Estimated by a model fitted to DFT

surrogate r2SCAN+rVV10 run on Ta₂C (011̄1) (P3̄m1) on top of Pt (100) (Fm3̄m) finished: interfacial work of separation = 5.08 J/m^2
surrogate r2SCAN+rVV10 run on CoGa₃ (111) (P4₂/mnm) on top of TaB₂ (101̄1) (P6/mmm) finished: interfacial work of separation = 2.16 J/m^2